Surrogate-model predictions

## HfO2 [Pca21], Te_O-C_i complex
surrogate HSE06 results
fixed-charge binding energy for Te_O(0) + C_i(0) → Te_O–C_i(0): 0.83 eV